Mg2Ti4MoRu in I4/mmm | ML-DFT-r2SCAN | bulk modulus: 107 GPa
Ba3Ge4Te in Immm | ML-r²SCAN+rVV10 | bulk modulus: 32 GPa